# Machine-learning estimates for known or invented materials (not calculations)

ML-DFT-r2SCAN run on RhCa3 (Pnma, No. 62) (remark: probably metallic, and in good metals electrons carry most of the heat) finished: κL,min = 0.509 W m⁻¹ K⁻¹
ML-DFT-r2SCAN run on Zn2BaSi2 (I4/mmm, No. 139) (remark: probably metallic, and in good metals electrons carry most of the heat) finished: κL,min = 0.832 W m⁻¹ K⁻¹
ML-DFT-r2SCAN run on LiY3O3N (Pm-3m) (remark: probably metallic, and in good metals electrons carry most of the heat) finished: κL,min = 1.69 W m⁻¹ K⁻¹
ML-r2SCAN+rVV10 run on B3VSb (P21/m) (remark: probably metallic, and in good metals electrons carry most of the heat) finished: κL,min = 1.39 W m⁻¹ K⁻¹
ML-r2SCAN+rVV10 run on C16H36Ag2N8O8 (P-1) finished: κL,min = 1.03 W m⁻¹ K⁻¹
ML-DFT-r2SCAN run on SnTa4C2P (P-6m2, No. 187) (remark: probably metallic, and in good metals electrons carry most of the heat) finished: κL,min = 1.03 W m⁻¹ K⁻¹
ML-r2SCAN+rVV10 run on Sn8InPd3 (R-3, No. 148) (remark: probably metallic, and in good metals electrons carry most of the heat) finished: κL,min = 0.467 W m⁻¹ K⁻¹
ML-r2SCAN+U run on NbOF (P2/m, No. 10) finished: κL,min = 1.21 W m⁻¹ K⁻¹